Machine-learning estimates, not calculations

TmTl(110) [Pm-3m]/TiSi2(021) [Cmcm] stack / estimated r2SCAN+rVV10 / interfacial work of separation 2.2 J m-2
CoPt(001) [P4/mmm]/Mo2C(111) [Pbcn] stack / estimated r2SCAN+rVV10 / interfacial work of separation 4.4 J m-2